Properties predicted by machine learning for possibly hypothetical materials (not simulated directly)

Calculations on the BaTi0.25Hf0.75O3/Ca0.5Ba0.5SnO3 heterojunction, pseudomorphic on LaScO3(001) with an ML model of a dielectric-dependent hybrid + SOC (remark: this method failed a lab check) yield a valence band offset of BaHf0.75Ti0.25O3 with respect to Ba0.5Ca0.5SnO3 of 0.4 eV.
Calculations on melt-quenched amorphous Co59Si18Zr23 with ML-r²SCAN (remark: a learned potential made the glass; the modulus is about 15% above a fully relaxed glass's) yield a tensile modulus of 149 GPa.